Machine-learned estimates follow: all values approximate what the named method would give, and none is a calculation or measurement. Some random noise has been added.

In ML-estimated HSE06, the binding energy (cost of moving the two defects far apart, all species neutral) associated with the first-neighbour pair formed by N at an interstitial site and H substituting for Sb in GaSb (F-43m) is about 3.3 eV.
The value we adopt for the ML-estimated HSE06 pair binding energy of the first-neighbour pair formed by F at a site normally held by Ge and Cl occupying one Ge site in germanium (remark: all defects neutral) is 2.10 eV.
For the relaxed film-substrate work of separation of the Bi(0001)/Al-ended V2AlC(0001) (211 MAX structure) stack with F at a coverage of 1.71 ML between the layers (remark: this method has passed no lab check, and failed one on pairs that react), ML-estimated r2SCAN+rVV10 yields about 0.52 J/m².
The table lists the ML-estimated HSE06 defect-pair binding energy (all species neutral, positive for attraction) for the B_Ti substitutional defect adjacent to the Nb_Ti substitutional defect in tetragonal SrTiO3 as 3.09 eV.
Here the segregation energy (negative when the best interface site is more stable than a site inside the semiconductor) for one Pt atom in an interstitial position sitting between the TiAl film and the SiGe(110) surface (remark: an idealized interface) is given by ML-estimated r2SCAN as -2.6 eV.
The ML-estimated HSE06 result for the neutral-state binding energy of a vacancy left by a missing O atom immediately neighbouring Pt occupying one Zn site in wurtzite ZnO is 2.09 eV.
Estimated interface segregation energy (referenced to the dopant inside the semiconductor, negative if the best interface site attracts it) for an interface between Na and Si(110) containing Sn on the Si sublattice (remark: an idealized interface) (ML-estimated r2SCAN): about -0.9 eV.
